compound; symmetry; method; imaginary part of the dielectric constant at a wavelength of 633 nm
Ni2Pd5Zn; I4/mmm; ML-DFT (r2SCAN); 20.3
monoclinic Al3Au2Y2; C2/m; ML-DFT (r2SCAN); 19.8
monoclinic CMn5P2; C2/m; ML-DFT (r2SCAN); 21.4
tetragonal Ga3PtSc4; P4/mmm; ML-DFT (r2SCAN); 22.9
CaLuSi3AgSn2; P3; ML-DFT (r2SCAN); 24.1
tetragonal Ag5In2La9Pd2; P-42m; ML-DFT (r2SCAN); 15.1
tetragonal Ca2Ge3Li4P; P4mm; ML-DFT (r2SCAN); 7.6
tetragonal MnZn; I4_1/amd; ML-DFT (r2SCAN); 16.8
monoclinic Mg2Sn4Y5; P2/m; ML-DFT (r2SCAN); 19.0
Mg6Zn5As; Immm; ML-DFT (r2SCAN); 18.4
Sc2Mg5Ge; Amm2; ML-DFT (r2SCAN); 20.2
cubic LaRu2Si; Fm-3m; ML-DFT (r2SCAN); 18.8
monoclinic AsPt3S2Sc6; C2/m; ML-DFT (r2SCAN); 8.6
orthorhombic BCoFe2; Cmcm; ML-DFT (r2SCAN); 22.7
Sc3AsSeS; I4/mmm; ML-r²SCAN+rVV10; 3.5
monoclinic C6S3Ta4Ti2; C2/c; ML-DFT (r2SCAN); 10.9
tetragonal CaGa2Pd6; P4_2/mnm; ML-DFT (r2SCAN); 17.5
monoclinic BPt3Rh; C2/m; ML-DFT (r2SCAN); 18.0
monoclinic Au2BaLa2; P2_1/m; ML-DFT (r2SCAN); 13.8
tetragonal C5Ge5Hf5N8Ta8Zr5; I4/mmm; ML-DFT (r2SCAN); 14.3
monoclinic Au6CaY2; C2/m; ML-DFT (r2SCAN); 13.9
K3Sn4Ge4; C2/m; ML-DFT (r2SCAN); 10.9
orthorhombic AgGa4IrY2; Amm2; ML-DFT (r2SCAN); 20.3
monoclinic As5La6Te; C2/m; ML-DFT (r2SCAN); 7.5
Ca2MgPd6; Fm-3m; ML-DFT (r2SCAN); 16.4
trigonal CY4; P-3m1; ML-DFT (r2SCAN); 13.7
Sc2LaZn3As4; P-4m2; ML-DFT (r2SCAN); 12.8
Ni2PtGe4; R-3m; ML-DFT (r2SCAN); 18.8
monoclinic Al2CuTe6; C2/m; ML-r²SCAN+rVV10; 7.9
monoclinic Al4Ir2Sr3; C2/m; ML-DFT (r2SCAN); 12.8
tetragonal Ga8RuSc2; P4/mmm; ML-DFT (r2SCAN); 28.2
orthorhombic PTaV2; Cmcm; ML-DFT (r2SCAN); 23.6